These notes report only estimates from a machine-learned model of what the named methods would give, not calculations or measurements. Some random noise has been added.

The interface segregation energy (lowest-energy interface site minus semiconductor bulk site) that ML-r2SCAN assigns to Bi substituting for Si sitting between the Ge0.1Si0.9O2 film and the Si (001) surface (remark: an idealized interface; a learned potential made the glass) is -0.18 eV.
The ML-r2SCAN value of the segregation energy (negative when the best interface site is more stable than a site inside the semiconductor) for an extra Ni atom between lattice sites in the interfacial region of Y/Si (111) (remark: an idealized interface) is -1.5 eV.
In the ML-r2SCAN description of a single S atom replacing Si at the interface that Si (111) forms with Lu (remark: an idealized interface), the segregation energy (best interface site versus semiconductor bulk, negative values favour pile-up) is -3.66 eV.
For one Nb atom in an interstitial position at the junction of CaGe (CrB type) and SiGe (001) (remark: an idealized interface), the ML-r2SCAN bulk-to-interface segregation energy is -0.4 eV.
ML-r2SCAN puts the interface segregation energy for a single Cu interstitial at the Ge (001) face beneath a layer of TaCr2 (remark: an idealized interface) at -1.35 eV.
The segregation energy (energy change on moving the dopant from inside the semiconductor to its most stable interface site) obtained with ML-r2SCAN for the Bi_Ge substitutional defect at the interface between Al2Si2O7 and Ge (001) (remark: an idealized interface; a learned potential made the glass) is -1.09 eV.
Here the best-site segregation energy (interface minus semiconductor interior) for one S atom in an interstitial position located at the Si (110)/AuZn (relaxed from COD 1510322) boundary (remark: an idealized interface) is given by ML-r2SCAN as -1.24 eV.
The ML-r2SCAN data give the minimum segregation energy (interface minus semiconductor interior, at the most favourable site) for EuSi2 on Si (001) with In on the Si sublattice at the interface (remark: an idealized interface) as -1.51 eV.
[ML-r2SCAN] The segregation energy for the N_Si substitutional defect placed at the Pt2Ge-on-Si (111) interface (remark: an idealized interface) is -0.98 eV.
The ML-r2SCAN data give the interface segregation energy (lowest-energy interface site minus semiconductor bulk site) for Pd2Si on Ge (111) with Te at a site normally held by Ge at the interface (remark: an idealized interface) as -1.83 eV.
